Estimated by a model fitted to DFT

According to ML-HSE06, the 0 state of Te(O) diffusing via V(O) in SiO2 (α-quartz) has a migration energy of 5.12 eV.
At the surrogate r2SCAN level, Br on O moving with a neighbouring V_O with charge +3 in Sc2O3 in Ia-3 (bixbyite) shows a long-range migration barrier of 1.94 eV.
At the ML-predicted HSE06 level, Zr migration by the vacancy mechanism in SiC in P63mc (4H, on Si's site, paired with a vacancy of Si, charge 0) shows a hopping barrier for long-range diffusion of 5.81 eV.
At the estimated r2SCAN level, interstitial S diffusion in GaN in P63mc (wurtzite, charge +2) shows a migration energy of 1.27 eV.
At the surrogate r2SCAN level, Mo in interstitial configuration [+1] in SnO (tetragonal) shows a migration barrier of 1.03 eV.
According to estimated r2SCAN, the Mo interstitial [+6] in ZrO2 (monoclinic) has an energy barrier for diffusion (excluding formation) of 2.25 eV.
At the ML-predicted r2SCAN level, vacancy-mediated I_O (V_O partner) carrying total charge +3 in Al2O3 (corundum) shows an activation energy for migration of 2.93 eV.
According to ML-estimated HSE06, migration of interstitial selenium in MgO in Fm-3m (rock-salt, charge +2) has a diffusion barrier of 1.47 eV.
According to estimated r2SCAN, Ba substituting Si and migrating via a Si vacancy in NiSi2 in Fm-3m (fluorite-type) has a migration energy of 2.23 eV.
At the ML-predicted HSE06 level, C_Al + V_Al complex, q = -2 in zinc-blende AlAs shows a long-range migration barrier of 2.78 eV.
According to ML-predicted r2SCAN, Sc_Ta with a neighbouring V_Ta in Ta (bcc) has a migration barrier of 0.84 eV.
At the estimated r2SCAN level, Cu_N bound to a nearest-neighbour N vacancy in TiN in Fm-3m (rock-salt) shows a kinetic barrier to long-range diffusion of 3.35 eV.